Properties predicted by machine learning for materials that may not exist (not simulated directly)

When Si₀.₇₃Al₀.₂La₀.₀₇OxNy glass (N/(N+O) = 0.1) is calculated with ML-r2SCAN+rVV10 (remark: a learned potential made the glass), the energy of formation ΔE_f is -2.8 eV/atom.

We ran ML-r2SCAN+rVV10 on amorphous Ge50P17Sb4S29 (remark: a learned potential made the glass) and found that its energy of formation ΔE_f is 0.0 eV/atom.